trigonal Sn3Cr2V4 (space group P-3m1) by ML-r2SCAN => crystal binding energy relative to isolated atoms 3.98 eV per atom
cubic BiAuLa (space group F-43m) by ML-r²SCAN+rVV10 => absorptive part of the interband relative permittivity at 1.5 eV 16.2
BaNb6FeNi3Ag5 (space group C2) by ML-r2SCAN => absorptive part of the interband relative permittivity at 3 eV 16.5
AgInSiTe4 (space group I-4) by ML-r²SCAN+rVV10 and r²SCAN => intensity of the strongest infrared line 456 km/mol
orthorhombic Ga5Y2In5 (space group Immm) by ML-r2SCAN => CIE L* 88.5
cubic Al4HfSr (space group F-43m) by ML-r2SCAN => total density of states (TDOS) at EF 0.486 per eV per atom
trigonal Sc2Te2Se (space group P3_112) by ML-r²SCAN+rVV10 => estimated ∂Eg/∂(ln V) 3.14 eV
cubic CoMnTi2 (space group Fm-3m) by ML-r2SCAN => Young's modulus 249 GPa